IrGa7 (R-3m, No. 166) by ML-r²SCAN => ρ × λ (best axis) 12 ×10⁻¹⁶ Ω m²
Ba2Zn5Ga (Cmcm, No. 63) by ML-r²SCAN => ρ × λ (best axis) 18 ×10⁻¹⁶ Ω m²
Co2FeS4 (Cm) by ML-r²SCAN => ρ × λ (best axis) 55 ×10⁻¹⁶ Ω m²
CuAuGa (Imma, No. 74) by ML-r²SCAN => ρ × λ (best axis) 10 ×10⁻¹⁶ Ω m²
TiAg2Te5Pt3 (P-3m1, No. 164) by ML-r²SCAN => ρ × λ (best axis) 33 ×10⁻¹⁶ Ω m²
Y4MgCu8Pd2 (I4122, No. 98) by ML-r²SCAN => ρ × λ (best axis) 14 ×10⁻¹⁶ Ω m²
Hf3Ni4As4 (Immm) by ML-r²SCAN => ρ × λ (best axis) 20 ×10⁻¹⁶ Ω m²
Nb2WTe6 (Cm, No. 8) by ML-r²SCAN+rVV10 => ρ × λ (best axis) 44 ×10⁻¹⁶ Ω m²
NbZn8 (I4/mmm, No. 139) by ML-r²SCAN => ρ × λ (best axis) 13 ×10⁻¹⁶ Ω m²
La3Pt4Li2 (C2/m, No. 12) by ML-r²SCAN => ρ × λ (best axis) 20 ×10⁻¹⁶ Ω m²
Y2Pd4AlSn3 (P-4m2, No. 115) by ML-r²SCAN => ρ × λ (best axis) 12 ×10⁻¹⁶ Ω m²
LaCrC2 (R3m, No. 160) by ML-r²SCAN => ρ × λ (best axis) 19 ×10⁻¹⁶ Ω m²
Y2Cu2Ge (C2/m) by ML-r²SCAN => ρ × λ (best axis) 19 ×10⁻¹⁶ Ω m²
Sr6LaAl6In4Fe (P2/m, No. 10) by ML-r²SCAN => ρ × λ (best axis) 28 ×10⁻¹⁶ Ω m²
SrCaMg3Rh3 (P422, No. 89) by ML-r²SCAN+rVV10 => ρ × λ (best axis) 19 ×10⁻¹⁶ Ω m²
Ag3Zn4Al4 (P-1, No. 2) by ML-r²SCAN => ρ × λ (best axis) 9 ×10⁻¹⁶ Ω m²
VMn4Ga (C2/m) by ML-r²SCAN => ρ × λ (best axis) 13 ×10⁻¹⁶ Ω m²
CuPtTe (P-3m1, No. 164) by ML-r²SCAN => ρ × λ (best axis) 11 ×10⁻¹⁶ Ω m²
Sm2MgGe2 (C2/m, No. 12) by ML-r²SCAN => ρ × λ (best axis) 38 ×10⁻¹⁶ Ω m²
ordered BaPt2Ga0.5Al1.5 (P-4m2, No. 115) by ML-r²SCAN => ρ × λ (best axis) 11 ×10⁻¹⁶ Ω m²
Sr3LaY3Te8 (R-3m, No. 166) by ML-r²SCAN+rVV10 => ρ × λ (best axis) 35 ×10⁻¹⁶ Ω m²
V3YAl (P21/m, No. 11) by ML-r²SCAN => ρ × λ (best axis) 25 ×10⁻¹⁶ Ω m²
La3MnGa (P-1, No. 2) by ML-r²SCAN => ρ × λ (best axis) 28 ×10⁻¹⁶ Ω m²
Sc2FeB2 (P63/mmc) by ML-r²SCAN => ρ × λ (best axis) 13 ×10⁻¹⁶ Ω m²